Within ML-r²SCAN, a dilute Sc solute in Ni [Fm-3m] is found to have a solution enthalpy referenced to the pure solute element of -0.78 eV.